Surrogate-model predictions

compound  theory  remark  result
film of CoSi₂(110) on NbPd₃(101)  surrogate r2SCAN+rVV10  -  work per unit area to separate the interface into two free surfaces 3.84 J/m2
film of GdAlO₃(100) on SiC(110) (F4̄3m)  surrogate r2SCAN+rVV10  -  work per unit area to separate the interface into two free surfaces 3.13 J/m2
film of BaZnOS(010) on tetragonal GeO₂(110)  surrogate r2SCAN+rVV10  -  work per unit area to separate the interface into two free surfaces 1.3 J/m2
P63/mmc WS2(0001) on R-3m Bi2Te2S(0001)  surrogate r2SCAN+rVV10  -  work per unit area to separate the interface into two free surfaces 0.26 J/m2
I4/mmm NbGa3(001) on F-43m ScPtSb(110)  surrogate r2SCAN+rVV10  this method failed a lab check: work of separation  work per unit area to separate the interface into two free surfaces 2.2 J/m2
I4/mcm Cr5B3(101) on P63/mmc Ti2AlN(0001)  surrogate r2SCAN+rVV10  -  work per unit area to separate the interface into two free surfaces 5.62 J/m2
film of V₅Si₃(110) on Ta(111)  surrogate r2SCAN+rVV10  -  work per unit area to separate the interface into two free surfaces 4.78 J/m2
film of TiS₂(0001) on Y₂GeO₅(201̄)  surrogate r2SCAN+rVV10  -  work per unit area to separate the interface into two free surfaces 0.39 J/m2
film of Nd₂O₃(0001) on Si(111)  surrogate r2SCAN+rVV10  -  work per unit area to separate the interface into two free surfaces 1.45 J/m2
film of AcH₂(111) on TiIr₃(111)  surrogate r2SCAN+rVV10  -  work per unit area to separate the interface into two free surfaces 2.85 J/m2
Zr(0001) on TiO2(101) (rutile structure)  surrogate r2SCAN+rVV10  this method failed a lab check: a work of adhesion's change between two substrates  reversible work per unit area to separate the interface into two free surfaces 2.91 J/m2
ZrSi(111) covered by Pb(001)  surrogate r2SCAN+rVV10  this method has passed no lab check, and failed one on pairs that react  reversible work per unit area to separate the interface into two free surfaces 1.38 J/m2
film of Ba₂ZnN₂(101) on TiO₂(110) (P4₂/mnm)  surrogate r2SCAN+rVV10  -  work per unit area to separate the interface into two free surfaces 0.77 J/m2
R-3m PdCoO2(01-15) on Fm-3m MgS(100)  surrogate r2SCAN+rVV10  this method failed a lab check: work of separation  work per unit area to separate the interface into two free surfaces 1.59 J/m2
film of YGe(001) on HfMo₂(100)  surrogate r2SCAN+rVV10  -  work per unit area to separate the interface into two free surfaces 3.16 J/m2
quartz-structured SiO₂(0001) covered by Y(0001)  surrogate r2SCAN+rVV10  this method failed a lab check: a work of adhesion's change between two substrates  reversible work per unit area to separate the interface into two free surfaces 0.37 J/m2